Calculated results with some random noise added

With approximate HSE06, we obtain for substitutional C on the O site and substitutional C on the O site on neighbouring sites in polar orthorhombic HfO2 (remark: the host may rearrange around C_O–C_O(+6); C_O–C_O(+6) may not be converged; a level of C_O–C_O may be missing) a binding energy for C_O(+3) + C_O(+3) → C_O–C_O(+6) of 1.95 eV.